Estimates, from a fitted model

Columns: ML-estimated highest zone-centre phonon frequency [cm⁻¹]; ML-estimated shear modulus [GPa]; ML-estimated volume per atom [Å³]
CoAgSe₂ = 267, 23.4, 19.0
Ca₀.₈₈Sr₀.₁₂CuO₂ (P4/mmm) = 592, 66, 12.2
Ca₃MgIrO₆ = 679, 56, 11.9
Zn2Ge0.5Ti0.5O4 = 792, 53, 11.2
Ag₁.₉Li₀.₁W₂O₇ = 950, 24.8, 13.5
AgCs₂I₆Y = 161, 7.3, 43
In₃SbAs₂ = 215, 26.4, 30
AgRhCl3 = 319, 10.2, 21